% Ca$_4$Sc$_3$BiO$_{10}$: ML-estimated static permittivity = 25